a Zn0.375Cd0.625S/AlAs0.875Sb0.125 heterostructure, coherently strained to (110)-oriented GaAs was studied in ML-HSE06 + SOC (remark: this method failed a lab check), where its conduction band step from Zn0.375Cd0.625S to AlAs0.875Sb0.125 equals 0.54 eV.
In0.5Ga0.5As0.8125P0.1875/In0.5625Ga0.4375As0.5625Sb0.4375 on In0.25Al0.75As(001) was studied in ML-HSE06 + SOC (remark: this method failed a lab check), where its conduction band step from In0.5Ga0.5As0.8125P0.1875 to In0.5625Ga0.4375As0.5625Sb0.4375 equals 0.10 eV.